Throughout this document, values are a machine-learned model's estimates of what the named functional would produce, not calculations or measurements. Some random noise has been added.

Modelling the Au_{Si}-Nb_{i} complex in diamond cubic Si with ML-HSE, one finds that the pair binding energy (> 0 is attractive) for neutral pair from neutral constituents is 1.35 eV.
Q: What is the ML-HSE interstitial-to-cluster binding energy for the complex formed when one Pt atom in an interstitial position joins a monovacancy with one Te substituted in its first shell in Si (remark: all defects neutral)? A: 3.9 eV.
The binding energy (energy cost of separating the pair) for neutral pair from neutral constituents for Sc on Si's site next to interstitial Mn in zinc-blende SiGe (F-43m, an ordered alloy), according to ML-HSE, is 1.5 eV.
Using ML-HSE, we find that the total binding energy for a cluster of one C and two Bi substituted next to a vacancy in diamond-cubic germanium (Fd-3m) (remark: all defects neutral) is about 3.8 eV.
For the E_bind for neutral defects (positive = bound) of Ag on Ge's site next to N on Ge's site in diamond-cubic Ge (Fd-3m), ML-HSE yields 1.6 eV.
Within the ML-HSE approximation, the interstitial trapping energy for an extra B atom between lattice sites bound to the vacancy-dopant cluster SV in diamond cubic elemental silicon (Fd$\bar{3}$m) (remark: all defects neutral) takes the value 5.7 eV.
With exchange and correlation described by ML-HSE, the binding energy Eb for neutral pair from neutral constituents (positive means attraction) for the (Al_Si–Fᵢ) defect complex in Si-I is about 1.3 eV.
Our ML-HSE estimate of the binding energy (positive if they attract) (between neutral defects) for a Mg–Zr defect pair (Mg_Ge–Zr_Ge) in zinc-blende Si₀.₅Ge₀.₅ (ordered alloy phase) is about 1.4 eV.
The entry for a Pt–Ga defect pair (Pt(Si)–Ga(Si)) in Si records the ML-HSE Eb for neutral pair from neutral constituents (positive = bound) as 0.5 eV.
Estimated pairing energy for neutral pair from neutral constituents (> 0 is attractive) for a complex of Fe at an interstitial site and a substitutional Zn dopant (Feᵢ–Zn_{Si}) in diamond cubic elemental silicon (ML-HSE): about 1.9 eV.
ML-HSE interstitial-to-cluster binding energy for a single Au interstitial bound to a monovacancy with four P substituted in its first shell in Si (remark: all defects neutral): 4.13 eV.
Evaluating the binding energy (positive if they attract) (between neutral defects) for the La-Cu pair (La_Ge–Cu_i) in zincblende SiGe (#216, modeled as an ordered alloy) with ML-HSE gives about 2.24 eV.
Modelling Na on Si's site next to interstitial Ru in diamond cubic Si (Fd-3m) with ML-HSE, one finds that the pair binding energy (neutral defects, positive if bound) is 2.94 eV.
The entry for the Ta–Fe complex (Ta_{Si}–Fe_{Si}) in Si records the ML-HSE binding energy of the complex (> 0 is attractive) for neutral pair from neutral constituents as 2.5 eV.
For a Zr–N defect pair (Zr_{i}–N_{i}) in α-germanium, the ML-HSE complex binding energy for neutral pair from neutral constituents (> 0 is attractive) is 2.8 eV.
Modelling the dopant-decorated vacancy ZnC2V in diamond-cubic germanium (Fd-3m) with ML-HSE, one finds that the total binding energy (fully separated minus clustered, neutral charge states throughout) is 1.08 eV.
